Values estimated by a neural network for real and hypothetical materials (not first-principles results):

ML-r²SCAN run on Ca5LuGe3 (space group Imm2), (100) surface finished: work function = 2.63 eV
ML-HSE06 with spin–orbit coupling run on AlP/AlxGa1−xP (x = 0.625) heterostructure, pseudomorphic on Hg0.625Zn0.375Se(110) (remark: this method failed a lab check) finished: hole barrier from the first layer into the second = -0.20 eV
ML-r²SCAN run on YScAgAu (space group No. 216) finished: formation energy = -0.58 eV/atom
ML-r2SCAN+rVV10 run on Sb2Se3 in bilayer form (remark: this method failed a lab check) finished: work of separation = 0.302 J/m²
ML-r²SCAN run on Cu24As7S32At(010) surface (space group No. 8) finished: surface energy = 0.30 J/m2
ML-r2SCAN+rVV10 run on rhombohedral Th3N4(0001) on orthorhombic Rb2ZnCl4(001) (remark: this method failed a lab check) finished: work of separation = 0.37 J/m²
ML-r²SCAN run on ScS2(203) surface (space group No. 129) finished: adsorption energy of NH2 by r2SCAN = -0.11 eV
ML-r²SCAN run on AlGaN2(10-10)–Ni2Si interface finished: interface energy = 2.00 J/m²
ML-r2SCAN with hybrid band edges run on amorphous SrO/InAlAs2 heterojunction (remark: a learned potential made the glass; this method failed a lab check) finished: electron barrier = 0.95 eV
ML-r²SCAN run on RaNiO3 (space group No. 166) finished: electronic permittivity = 6.93
ML-r²SCAN run on YS on ZnS(110) finished: interface energy = -0.64 J/m²
ML-r²SCAN run on AlP(110)–Pt7Cu interface finished: interface energy = -0.84 J/m²